| Formula | Space group | Case | Theory | Remark | Result |
|---|---|---|---|---|---|
| Li6AlNbS8 | P-4m2 | - | ML-r2SCAN+rVV10 | - | longitudinal wave velocity 4.61 km s⁻¹ |
| Y2TaMoN3 | P-43m, no. 215 | - | ML-r2SCAN | - | ħω_p (intraband, unscreened) 3.46 eV |
| KEuPSe4 | Pnma, no. 62 | T = 300 K | ML-r2SCAN+rVV10 | - | phonon frequency at which cumulative κ_lat reaches 90% of the total 88 cm^-1 |
| Fr2PoI2Cl4 | I4/mmm, no. 139 | - | ML-r2SCAN+rVV10 | - | effective electron mass in the c direction 0.32 mₑ |
| Ca8Tl4NiN10 | P3m1 | - | ML-r2SCAN shifted to the HSE06 gap | - | index of refraction at 589 nm 3.15 |
| zirconium(IV) oxide | P-3m1, no. 164 | niobium at the zirconium position (Nb_Zr), defect formation energy minimized over growth conditions | ML-r2SCAN+rVV10 with HSE06 band edges | further charges may be stable | energy of formation for net charge 0 with the electron chemical potential at the VBM 1.15 eV |
| MnSb2In6 | P-62m | - | ML-r2SCAN | - | ε2 at 1.5 eV excluding the intraband (Drude) term 46.9 |
| Fe5RhCu6 | Cmmm, no. 65 | - | ML-r2SCAN | - | cohesive energy (E_coh) 4.33 eV per atom |
| SrCu4S4 | I4/m, no. 87 | - | ML-r2SCAN | - | ε2 at 3 eV excluding the intraband (Drude) term 1.61 |
| In8NO8 | Fm-3m, no. 225 | - | ML-r2SCAN | - | reflectivity at the dip wavelength 5.2 % |
| BaRhPtBi2 | P21/m, no. 11 | - | ML-r2SCAN+rVV10 | - | volume per atom 25.3 Å^3/atom |
| orthorhombic lutetium chromite | - | - | ML-r2SCAN+U and HSE06 | - | frequency of the highest polar LO mode 728 cm^-1 |